Machine-learning estimates, not calculations

crystal  functional  remark  work of separation [J/m²]
orthorhombic BiInO$_{3}$(100) covered by cubic CdTe(110)  ML-estimated r²SCAN+rVV10  -  0.49
rhombohedral CdCN$_{2}$(11-20) covered by C15 PrPt$_{2}$(100)  ML-estimated r²SCAN+rVV10  this method failed a lab check: work of separation  1.83
cubic Mo$_{3}$Ga(110) covered by hexagonal Mg(0001)  ML-estimated r²SCAN+rVV10  -  2.72
cubic CoSi$_{2}$(111) covered by α-Ga(001)  ML-estimated r²SCAN+rVV10  -  2.02
P6/mmm SrAg5(0001) on P63/mmc C(0001)  ML-estimated r²SCAN+rVV10  -  0.47
SnSe(100) [Pnma] covered by rhombohedral B$_{13}$C$_{2}$(01-12)  ML-estimated r²SCAN+rVV10  this method failed a lab check: work of separation  1.67
Ti(0001) deposited on TaN-terminated Ta$_{2}$N(10−11)  ML-estimated r²SCAN+rVV10  this method has passed no lab check, and failed one on pairs that react  4.56
orthorhombic WTe$_{2}$(001) covered by cubic HfRu(110)  ML-estimated r²SCAN+rVV10  -  1.64
Cu$_{3}$Au(111) deposited on Si-terminated CoSi(111)  ML-estimated r²SCAN+rVV10  this method has passed no lab check, and failed one on pairs that react  3.02
Pm-3m TbMg(100) on Fm-3m Th(100)  ML-estimated r²SCAN+rVV10  -  2.05
P-43m Cu3NbS4(110) on P21/m ZrSe3(001)  ML-estimated r²SCAN+rVV10  -  0.52
cubic LaN(100) covered by tetragonal BaNb$_{4}$O$_{6}$(001)  ML-estimated r²SCAN+rVV10  this method failed a lab check: work of separation  1.62